Output of a DFT surrogate for materials that may not exist

When orthorhombic MnCo5 (Cmmm, No. 65) is calculated with ML-revTPSS, the volume magnetization μ_0M is 1.70 T.
We ran ML-r2SCAN+U on monoclinic RbMn3AlO8 (Cm, No. 8) and found that its volume magnetization μ_0M is 0.01 T.
When Gd8Lu7AlO24 (P-1) is calculated with ML-r2SCAN, the volume magnetization μ_0M is 0.00 T.
When Ra2NbMoO6 (Fm-3m) is calculated with ML-r2SCAN+U, the volume magnetization μ_0M is 0.00 T.